Estimates, from a fitted model

# ML-estimated elastic stiffness constant C11 [GPa]; ML-estimated bulk modulus [GPa]
BaY2Ti4O12, 270, 140
F2 (P63/mmc, No. 194), 6.7, 3.9
BaMnFeIrO6, 230, 140
Os3Ge7, 290, 180
Sb2.992O3.96S0.04, 39, 29
Tm2Zr2CoAs2O11, 200, 120
Pd0.8Au0.2, 230, 190
GaBAs2, 170, 100
V0.87Hf0.13, 190, 150
KBaF3, 77, 40
Sn0.92Ir0.08I2.87, 17, 10
TeVMo, 160, 90
CrBr, 42, 25
Mn6V2N3, 270, 160
Fe0.03Co0.97, 260, 190
Ni0.17Au0.83, 200, 170
V0.98W0.02Ge2, 260, 140
Cd2Si, 110, 63
W0.9Ti0.1, 470, 290
Os0.95Fe0.05, 692, 400
Sn0.9C0.1, 76, 55
Y2Se3 (R-3m, No. 166), 80, 47
Fe5.9Ni1.1, 200, 150
CsTaF6, 28, 13